# Estimates from a network trained on simulations for known or invented materials

[ML-r²SCAN] tetragonal Sr₂PdGa₂ in P4/mbm: optical absorption per unit volume of a small spherical particle in water between 400 and 700 nm = 29 μm²/μm³
[ML-r²SCAN+rVV10] cubic Si(100) with a tetragonal NbRu(101) overlayer: interface dipole Δ = -0.2 eV